Surrogate-model predictions

crystal, space group, case, functional, remark, result
2H-AlN, -, nearest-neighbor pair of a Co_i interstitial and Ti at an Al site, estimated HSE06, -, fixed-charge binding energy (q = +1) 0.48 eV
wurtzite GaN, -, interstitial Fe and Se at a site normally held by N on neighbouring sites, surrogate HSE06, -, complex binding energy for total charge +2 -0.55 eV
rhombohedral LaAlO3, -, 1NN complex of one B atom in place of a host La atom with a single Sn atom replacing Al, ML-predicted HSE06, shallow levels aren't counted, energy of the +2/+1 transition below the conduction band bottom 4.97 eV
zinc-blende BAs, -, Sc_B-Cr_i complex, estimated HSE06, -, reaction energy gain for Sc_B(0) + Cr_i(0) → Sc_B–Cr_i(0) 0.4 eV
3C-SiC, -, 0 state of the Ni_Si-V_Si pair, ML-r2SCAN, -, migration barrier 4.14 eV
HfO2, P21/c, "Fe_Hf bound to a nearest-neighbour Hf vacancy [0], monoclinic", ML-estimated r2SCAN, -, long-range migration barrier 3 eV
TiC, -, "substitutional Te on the C sublattice diffusing with a C vacancy, rock-salt", ML-predicted r2SCAN, -, rate-limiting migration barrier 4.89 eV
rock-salt MgO, -, As occupying one O site in the first coordination shell of the Mg monovacancy, ML-predicted HSE06, shallow levels aren't counted, transition level below conduction band (+1/0) 4.32 eV
hexagonal La2O3, -, diffusing Cl interstitials with charge +1, ML-estimated HSE06, -, migration enthalpy 1.3 eV
LiTaO3, -, "interstitial Si carrying total charge -2, rhombohedral", ML-predicted HSE06, -, diffusion barrier 1.07 eV
α-quartz SiO2, -, Li_Si-K_i complex, ML-HSE06, shallow levels aren't counted, thermodynamic charge transition level (0/-1) from the valence band 2.97 eV
β-Ga2O3, -, nearest-neighbour configuration of Ti at a site normally held by Ga and a single Ti atom replacing Ga, ML-estimated HSE06, -, Fermi-level-dependent binding energy at the host's own trapped hole's level -0.31 eV
bixbyite Y2O3, -, substitutional boron on the yttrium sublattice next to hafnium substituting for yttrium, estimated HSE06, -, binding energy (positive if they attract) (B_Y(+1) + Hf_Y(+1) → B_Y–Hf_Y(+2)) 0.11 eV
beta-Si3N4, -, vacant N site and a vacancy on the N sublattice on neighbouring sites, ML-estimated HSE06, -, binding energy of the pair in charge state -2 0.9 eV
zinc-blende ZnS, -, Sb on Zn's site next to Zr on Zn's site, ML-estimated HSE06, -, energy released by the reaction Sb_Zn(+1) + Zr_Zn(+2) → Sb_Zn–Zr_Zn(+3) -0.68 eV
HfSiO4, I41/amd, "interstitial Ge atom carrying total charge +2, zircon-type", ML-estimated r2SCAN, -, migration barrier 1.01 eV
bixbyite Sc2O3, -, 1NN complex of the V_O defect with the Cl_i defect, ML-predicted HSE06, shallow levels aren't counted, transition level below conduction band (+2/+1) 2.92 eV
HfZrO4, Pc, "La_Zr-Be_i pair, an ordered alloy", estimated HSE06, -, pair binding energy (La_Zr(-1) + Be_i(+2) → La_Zr–Be_i(+1)) 0.5 eV
zinc-blende InP, -, Sb_In-V_P pair, ML-predicted HSE06, -, binding energy for all-neutral constituents 1.62 eV
rutile TiO2, P42/mnm, nearest-neighbour configuration of C occupying one O site and La substituting for Ti, ML-HSE06, shallow levels aren't counted, transition level above valence band (0/-1) 2.71 eV
cubic diamond (C), -, single N atom replacing C adjacent to interstitial F, estimated HSE06, -, pair binding energy for a Fermi level at mid-gap 2.24 eV
InGaAs2, P-4m2, "H(i)(-1), ordered zinc-blende", estimated r2SCAN, -, migration barrier 0.72 eV
fluorite CaF2, -, mobile interstitial La in charge state +3, ML-estimated r2SCAN, -, activation energy for migration 3.05 eV
monoclinic ZrO2, -, Li_Zr substitutional defect with Ba substituting for Zr as its nearest neighbour, surrogate HSE06, -, binding energy (positive if they attract) (Fermi level at the conduction band's bottom) -0.46 eV
zinc-blende GaAs, -, one Al atom in place of a host Ga atom and an extra Co atom between lattice sites side by side, estimated HSE06, -, binding energy associated with Al_Ga(0) + Co_i(+1) → Al_Ga–Co_i(+1) 0.03 eV
2H-WSe2, -, complex of gallium on the tungsten site and a titanium atom occupying a tungsten site, ML-estimated HSE06, shallow levels aren't counted, -1/-2 charge-state transition energy above the VBM 0.7 eV
Si, -, "vacancy-mediated Be_Si (V_Si partner) [-1], diamond-cubic", surrogate r2SCAN, -, hopping barrier for long-range diffusion 1.7 eV
rutile GeO2, P42/mnm, Ga_Ge-Mg_Ge pair, estimated HSE06, -, binding energy when E_F lies at the conduction band's bottom -0.84 eV
diamond-cubic Ge, Fd-3m, interstitial Li immediately neighbouring a single Na interstitial, ML-predicted HSE06, -, binding energy (positive if they attract) (Fermi level at the conduction band's bottom) 0.05 eV
θ-Al2O3, -, Sn on Al's site next to Sn on Al's site, ML-predicted HSE06, shallow levels aren't counted, 0/-2 charge-state transition energy above the VBM 5.54 eV